Approximate values from a learned model for known or invented materials.

Cr3Ga on a β-Ga2O3(-201) substrate
functional: ML-r2SCAN
interfacial energy σ: 1.94 J/m^2

Pb5TiZn2 [I4/mmm, #139]
functional: ML-r2SCAN
plasma energy ħω_p: 4.70 eV